Al4V2O9 (P-3c1)
functional: ML-r²SCAN+U, with HSE06's ε∞
static dielectric constant ε0: 14.2

Os2GaAl3 (C2)
functional: ML-DD-r²SCANH with spin-orbit coupling
estimated electronic band gap: 0.77 eV

Sr2RhBe (R3m)
functional: ML-DFT (r2SCAN)
modulus of rigidity: 9.5 GPa

Ca3BiP (Pm-3m)
functional: ML-DFT (r2SCAN)
effective mass (holes): 0.250 m0

La3RhCa (Pnma), (001) surface
functional: ML-DFT (r2SCAN)
work function Φ: 2.62 eV

YV3O9 (Cmc2_1)
functional: ML-GW (G0W0@r²SCAN)
estimated electronic band gap: 4.69 eV

monolayer SnO on Rh(111)
functional: ML-r²SCAN+rVV10 with HSE06 band edges
remark: this method failed a lab check
n-type Schottky barrier height: 1.81 eV

amorphous SiO2/HfO2 with an oxide layer of 75% Ca and 25% Ba
functional: ML-DFT (r2SCAN)
remark: a learned potential made the glass; this method failed a lab check; the HfO2 is largely crystalline
threshold voltage shift: -1.045 V